Surrogate-model predictions

In2O3 in Ia-3, tungsten migration by the interstitial mechanism, bixbyite, charge +3 by ML-estimated HSE06 → long-range migration barrier 1.81 eV
orthorhombic Si2N2O, -1 state of Co(i) by ML-estimated HSE06 → migration barrier 0.58 eV
orthorhombic YF3, O_F–V_F pair with charge +2 by ML-HSE06 → long-range migration barrier 0.62 eV
Al2O3, C on interstitial sites in the +2 charge state, θ-phase by ML-predicted r2SCAN → kinetic barrier to long-range diffusion 1.37 eV